Q: What does ML-HSE06 hybrid DFT give for Ca3Ac2Pb9Cl2O16 in Cmcm, #63?
A: The predicted band gap is 2.37 eV.

Task: estimate the ML-r2SCAN meta-GGA result for Ba3SrHf4As16 in C2/m, #12.
Answer: shear modulus 28.7 GPa

Task: estimate the ML-r2SCAN meta-GGA result for a film of Nb3Pt on GaN(10-10).
Answer: interface energy 1.31 J/m²

Q: What does ML-r2SCAN with HSE06 band edges give for V_K in KCa4(AlO3)3 in Ama2, #40 (in the growth limit that most favours this defect) (remark: further charges may be stable)?
A: The formation energy with Fermi level in mid gap is -0.21 eV.